Cr5 Rb1 S8 (C2/m, No. 12)
functional: ML-DFT-r2SCAN
effective mass of electrons: 2.32 m0